1. Pt$_{3}$Cu$_{9}$Co$_{4}$V$_{2}$ (space group No. 7): ML-r²SCAN E$_{f}$ -0.07 eV/atom